# Predictions of a model fitted to DFT for real and hypothetical materials

an ML model of the study of adsorption in HSE06+D4 (starting from r²SCAN+rVV10's structures) run on lead thulium selenide (PbTm₂Se₄) in Pnma, (011)-oriented surface finished: adsorption energy of S by HSE06+D4 = -0.14 eV
ML-r²SCAN run on barium titanium sulfide (BaTi₂S₅) in C2, (100)-oriented surface finished: surface energy = 0.37 J/m2
ML-r²SCAN run on Sm₂Ag₂Sn intermetallic in P4/mbm finished: bulk modulus = 72 GPa
an ML model of the study of a defect (r²SCAN, against HSE06's band edges) run on magnesium monosulfide (MgS) in Fm3̄m, substitutional copper on the magnesium site (remark: further charges may be stable) finished: defect's formation energy in mid-gap, under the growth that favours it = 0.62 eV
ML-r²SCAN run on A15 wolfram, dilute Ga dopant finished: heat of solution from its element = 0.50 eV
ML-r²SCAN run on Sr4NbGa12 in Im-3m, (110) surface finished: surface energy = 0.75 J/m2
ML-r²SCAN+rVV10 with HSE06 band edges run on Y(0001)/monazite-structured LaPO₄(010) finished: electron barrier = 2.19 eV
ML-r²SCAN run on iodine(I) bromide (IBr) in I2₁2₁2₁ finished: electronic permittivity = 5.63
ML-r²SCAN+rVV10 run on amorphous Zn₀.₆₆Mg₀.₂₁Ga₀.₁₃O₁.₀₆ (remark: a learned potential made the glass) finished: Young's modulus = 96 GPa
ML-r²SCAN+rVV10 run on amorphous bismuth oxide (remark: a learned potential made the glass) finished: formation energy = -1.26 eV/atom
ML-r²SCAN+rVV10 with HSE06 band edges run on P6/mmm LaGa2(0001) on F-43m HoNiSb(110) (remark: this method failed a lab check; 4f levels left out) finished: electron barrier = 0.20 eV
ML-HSE run on C6H4O2NBr in P-1, O vacancy (remark: further charges may be stable) finished: transition level above valence band (+1/0) = 0.24 eV
ML-HSE run on Se₈H₉NiNO₆ in P1̄ finished: estimated band gap = 1.94 eV
ML-r²SCAN+rVV10 run on amorphous Zn₀.₅Ta₀.₂₆Ga₀.₂₄O₁.₅₁ (remark: a learned potential made the glass) finished: Young's modulus = 92 GPa
ML-r²SCAN and r²SCAN+rVV10 run on Ca₄P₂S in I4̄2d finished: static permittivity = 17.8
ML-r²SCAN run on Ni4WSi in P21/m, (10-2) surface finished: surface energy = 2.48 J/m2
ML-r²SCAN with HSE06 band edges run on Sr2Al2O5 in P2/m, Sr on Al's site, in the growth that favours it most (remark: further charges may be stable) finished: formation energy with Fermi level in mid gap = 1.67 eV
ML-r²SCAN run on YTiGa in P4/nmm, Y and Ti on each other's sites, charge: 0 finished: energy to exchange two nearby atoms = 1.67 eV
ML-r²SCAN run on Sr₂SnGe₉Bi₈O₃₄ in P2/c, at 300 K finished: isotopically pure lattice thermal conductivity = 1.04 W/(m K)
ML-HSE06 with spin–orbit coupling run on In0.625Al0.375As/GaAs0.6875P0.3125 on GaAs(110) (remark: this method failed a lab check) finished: electron barrier from the first layer into the second = 0.21 eV
ML-HSE run on potassium plutonium tin sulfide (K₂PuSnS₄) in P2/m, antisite sulfur on the tin sublattice (remark: further charges may be stable) finished: transition level above valence band (0/-1) = 0.61 eV
ML-r²SCAN run on HfMg₂ZrAs₄Se₁₂ in Pm finished: mean lattice thermal conductivity with one isotope of each element at 300 K by the Boltzmann equation in r2SCAN = 1.47 W/(m K)
ML-HSE run on Np₂H₄S in R3̄m finished: estimated band gap = 1.82 eV
ML-r²SCAN+rVV10 with HSE06 band edges run on rock-salt MgO(100) on rock-salt LiF(100) finished: valence offset (film less substrate) = 3.31 eV